Estimates, from a fitted model

For each compound: ML-estimated band gap [eV]; ML-estimated thermal conductivity κ [W/(m K)]; ML-estimated bulk modulus B [GPa]; ML-estimated Debye characteristic temperature [K]
Nd2TiZnO6 | 3.43 2.5 158 440
Rb4V2Cr2O13 | 2.27 1.3 25.5 246
Ca2TaHoO6 | 4.65 2.4 151 466
CuSe2PbO7 | 2.75 1.5 47.2 273
BeGa2Se4 (space group I-4) | 3.00 4.4 53 292
AgBi2Br7 | 2.32 0.29 18.9 120
RbBaF3 (space group Pm-3m) | 9.86 1.9 38.1 248
BaGaTlS3 | 2.79 0.69 32.1 191
K4HfO4 | 3.99 1.7 43.2 277
K0.1Rb0.9In5S6 | 2.25 1.0 30.3 202
Cs2InAg0.9Na0.1Br6 | 2.39 0.48 24.4 145
AgBiBr5.04Cs2I0.96 | 2.22 0.31 22.1 132
Rb2CdGe2S6 | 2.86 0.8 21.9 198
Ba2ZrSe2Te2 | 0.71 0.68 45.7 193
CsP0.8As0.2Se2 | 2.02 0.58 13.8 126
CsCuZr0.25Hf0.75S3 | 1.54 0.78 42.8 230